compound, space group, method, static permittivity
GaIrV2O8, Pnnm, ML-r²SCAN+U and HSE06, 10.7